ML-HSE06 predicts that orthorhombic CaCoRhO4 [Imma, no. 74] has a predicted least direct gap of 2.5 eV.
ML-HSE06 gives KRb4NaY2F12 [P-4] a predicted least direct gap of 8.6 eV.
ML-r2SCAN+U predicts that monoclinic Mg10Zr3O16 [C2/m, no. 12] has a predicted least direct gap of 4.6 eV.
ML-r2SCAN+rVV10 predicts that triclinic KAgHgGeS4 [P-1, no. 2] has a predicted least direct gap of 1.5 eV.